Estimates from a network trained on simulations for materials that may not exist.

Compound  Symmetry  Functional  Remark  Result
SrAlB3O7  No. 67  ML-r2SCAN  -  electronic permittivity by r2SCAN 3.06
BaY2SnSe6  No. 12  ML-r2SCAN+rVV10  -  mean lattice thermal conductivity with one isotope of each element at 300 K by the Boltzmann equation in r2SCAN 1.52 W/(m K)
PbZrO3/KTa0.5Nb0.5O3 grown on Sr0.5Pb0.5ZrO3(001)  -  an ML model of a dielectric-dependent hybrid+SOC  this method failed a lab check  electron barrier from the first layer into the second -1.03 eV
B13H14Cl2CoN2  No. 44  ML-HSE06  -  estimated band gap 3.51 eV